Properties predicted by machine learning for known or invented materials:

We ran ML-DFT (r2SCAN) on V₄Nb₃Ru (P4/mmm) and found that its E_coh per atom is 5.6 eV per atom. We ran ML-DFT (r2SCAN) on LaUO₄ (I-4) and found that its E_coh per atom is 7.1 eV per atom. We ran ML-r²SCAN+rVV10 on Rb₂BeTiO₂Se₂ (Cc) and found that its E_coh per atom is 4.8 eV per atom. We ran ML-DFT (r2SCAN) on Mn₂Ni₅In (P4/mmm) and found that its E_coh per atom is 4.2 eV per atom. We ran ML-r²SCAN+rVV10 on gallium(III) telluride (Ga₂Te₃) (P6₁) and found that its E_coh per atom is 3.1 eV per atom. When MoV (P6₃/mmc) is calculated with ML-DFT (r2SCAN), the E_coh per atom is 5.2 eV per atom. We ran ML-DFT (r2SCAN) on Pb₁₅V₁₆MoO₄₈ (P1) and found that its E_coh per atom is 5.4 eV per atom. When Hf₂ZrInP₄ (I-42d) is calculated with ML-DFT (r2SCAN), the E_coh per atom is 5.3 eV per atom. When URhInGa2 (I-4m2) is calculated with ML-DFT (r2SCAN), the E_coh per atom is 4.2 eV per atom. When VIrO₄ (P2₁/c) is calculated with ML-DFT (r2SCAN), the E_coh per atom is 5.7 eV per atom. We ran ML-r²SCAN+rVV10 on PuTi₂Pd₃Cl₃ (F-43m) and found that its E_coh per atom is 4.6 eV per atom. When ScFeH₄ (Cmc2₁) is calculated with ML-DFT (r2SCAN), the E_coh per atom is 3.4 eV per atom. We ran ML-r²SCAN+rVV10 on Au₂₄WAs₇Se₂₄ (Cm) and found that its E_coh per atom is 3.3 eV per atom. When PaCoSn (F-43m) is calculated with ML-DFT (r2SCAN), the E_coh per atom is 5.2 eV per atom. We ran ML-DFT (r2SCAN) on CaAgAlSi₂ (I-4m2) and found that its E_coh per atom is 3.9 eV per atom. We ran ML-DFT (r2SCAN) on Zr5V5CN (Pmmm) and found that its E_coh per atom is 5.8 eV per atom. When LaW₄Mo₂N₉ (Amm2) is calculated with ML-DFT (r2SCAN), the E_coh per atom is 6.3 eV per atom. When UMnB4 (Pbam) is calculated with ML-DFT (r2SCAN), the E_coh per atom is 6.2 eV per atom. When Y₆ScSe₈ (Fm-3m) is calculated with ML-r²SCAN+rVV10, the E_coh per atom is 5.6 eV per atom. When Al8SnGe3As8 (I4/mmm) is calculated with ML-DFT (r2SCAN), the E_coh per atom is 3.7 eV per atom. We ran ML-r²SCAN+rVV10 on ordered K₀.₅Rb₀.₅SrCl₃ (R3) and found that its E_coh per atom is 4.0 eV per atom. We ran ML-DFT (r2SCAN) on BaPt3Se4 (P-1) and found that its E_coh per atom is 4.5 eV per atom. We ran ML-DFT (r2SCAN) on Sc₁₂Sb₆Se₇S₂ (I4/m) and found that its E_coh per atom is 4.8 eV per atom. We ran ML-DFT (r2SCAN) on TlScS₂ (P6₃/mmc) and found that its E_coh per atom is 4.6 eV per atom. We ran ML-DFT (r2SCAN) on Li₃Zn₂AsO₆ (C2/m) and found that its E_coh per atom is 4.2 eV per atom. We ran ML-DFT (r2SCAN) on CrAs₂Bi₄ (C2/m) and found that its E_coh per atom is 2.6 eV per atom. When LiAgSiF₆ (P-31c) is calculated with ML-r²SCAN+rVV10, the E_coh per atom is 4.6 eV per atom. When TaRh₂B₂ (P3₁) is calculated with ML-DFT (r2SCAN), the E_coh per atom is 6.8 eV per atom. We ran ML-DFT (r2SCAN) on LiY₃S₄ (Pm-3m) and found that its E_coh per atom is 5.4 eV per atom. We ran ML-DFT (r2SCAN) on Cs₂NaScF₆ (Fm-3m) and found that its E_coh per atom is 4.8 eV per atom. We ran ML-DFT (r2SCAN) on Zr8Sc2Bi3As2 (Pna21) and found that its E_coh per atom is 5.1 eV per atom. When Ca₅Ti₄Si₄ (I4/m) is calculated with ML-DFT (r2SCAN), the E_coh per atom is 4.2 eV per atom.